Estimates for ideal, clean interfaces

Nb2B3 (111) on Al (110) by ML-predicted r2SCAN+rVV10 -> work of interfacial separation 2.75 J m⁻²